Na4Tb3ErO8 (R-3m) (at 300 K) was studied in ML-r2SCAN+U, where its lattice thermal conductivity without isotope scattering equals 4.8 W/(m K). Within ML-r2SCAN with HSE06 band edges, V2AlC on O-terminated diamond(110) (remark: this method failed a lab check) is found to have a Schottky barrier Φn of 3.53 eV.